Predictions of a model fitted to DFT for possibly hypothetical materials:

| crystal | method | remark | conduction-band offset (second layer minus the first layer) [eV] |
|---|---|---|---|
| junction between In0.5Ga0.5P and GaAs0.8125P0.1875 (substrate: In0.375Ga0.625As(110)) | ML-HSE06 + SOC | this method failed a lab check | -0.20 |